Read every value below as a machine-learned estimate of what the stated method would give, not as a calculation or measurement. Some random noise has been added.

In the ML-HSE06 description of zinc at the gallium position paired with boron at the gallium position in zincblende gallium monophosphide, the binding energy E_b (positive means attraction) for neutral defects is 0.3 eV.
Note that the ML-HSE06 binding energy (positive if they attract) (between neutral defects) for the complex formed by a Mo-for-In substitution and a Pd-for-In substitution in bixbyite diindium trioxide is about 0.2 eV.
Q: What is the ML-r2SCAN interfacial dopant segregation energy for one S atom in an interstitial position at the Si(100) face beneath a layer of a-Zr0.9Y0.1O1.95 (remark: an idealized interface; a learned potential made the glass)? A: -2.4 eV.
According to ML-r2SCAN, the relaxed separation energy per unit area for the Fe(110)/TiN(001) junction incorporating N impurities at 1.1e15 cm⁻² (remark: not checked against measurements) equals 1.1 J m-2.
Next is Cu on Ge's site next to H on Ge's site in diamond-cubic Ge (Fd-3m), where ML-HSE06 puts the complex binding energy (neutral defects, positive if bound) at 0.7 eV.
Property: bulk-to-interface segregation energy; system: an interstitial Al atom located at the Si(100)/AuCu3 boundary (remark: an idealized interface); ML-r2SCAN value: -2.0 eV.
We consider the B_Ge–Cr_i center in α-quartz germanium dioxide (P3121), for which the ML-HSE06 pairing energy (neutral pair from neutral constituents, positive = bound) is 5.9 eV.
